Note: every value here is a machine-learned estimate of the named method's result; none was calculated or measured. Some random noise has been added.

Applied to a complex of Nb at an interstitial site and Ca on the Ge site in zincblende SiGe (ordered mixed crystal), estimated DFT-HSE06 gives the association energy for neutral pair from neutral constituents (positive if bound) as 2.61 eV.
Q: What is the estimated DFT-r2SCAN impurity-modified work of separation for the NiAl(110)/molybdenum disilicide-structured MoSi<sub>2</sub>(001) interface after the addition of S at a dose of 1.3e15 cm^-2 (remark: not checked against measurements)? A: 1.9 J m⁻².
Going by estimated DFT-HSE06, the association energy for neutral defects (positive if bound) for H on Ge's site next to Ta on Ge's site in diamond-cubic Ge (Fd-3m) should be 2.5 eV.
For a system consisting of a film of Fe(110) on MnP-structured NiGe(210) with 11.0 atoms of C per square nanometre at the interface (remark: not checked against measurements), the estimated DFT-r2SCAN work of separation after relaxation is 1.8 J m⁻².
The estimated DFT-r2SCAN number for the interfacial dopant segregation energy of the BaSi/Si(001) interface with the Zn_Si substitutional defect (remark: an idealized interface) is about -1.9 eV.
The entry for the V_O–Te_O center in bixbyite In2O3 (Ia-3) records the estimated DFT-HSE06 binding energy E_b (neutral defects, energy released on pairing) as about 0.46 eV.
